These calculated values have been blurred a little, so none is exact

At the approximate HSE06 level, the Lu_Hf-S_O complex in monoclinic HfO2 (remark: a level of Lu_Hf–S_O may be missing) shows a binding energy of the complex formed via Lu_Hf(-1) + S_O(+2) → Lu_Hf–S_O(+1) of 1.16 eV.